Estimated by a model fitted to DFT

tetragonal neodymium oxytelluride (103) on cubic aluminum antimonide (110) / ML-estimated r2SCAN+rVV10 / work of separation: 0.77 J/m²